Surrogate-model predictions

surrogate r²SCAN+rVV10 run on Fm-3m Co(110) on P4132 Nb3Al2C(110) finished: work per unit area to separate the interface into two free surfaces = 4.18 J/m2
surrogate r²SCAN+rVV10 run on Fm-3m ScS(100) on F-43m GaN(100) (remark: this method failed a lab check: work of separation) finished: work per unit area to separate the interface into two free surfaces = 3.17 J/m2